Surrogate-model predictions

When the Nb-ended Nb₂AlC(0001)–CuAu(101) interface is calculated with estimated r²SCAN+rVV10 (remark: this method has passed no lab check, and failed one on pairs that react), the interfacial cleavage energy is 4 J/m^2.